compound; space group; method; K_0 [GPa]
CaLaMgO6Ta; P-1, triclinic; ML-r2SCAN+U; 156
ordered Mg0.5Hg1.5In; P-6m2, hexagonal; ML-r²SCAN; 43.1
Al2NSc3; Fddd, orthorhombic; ML-r²SCAN; 98
Al3GeSr2; Pmm2, orthorhombic; ML-r²SCAN; 48.1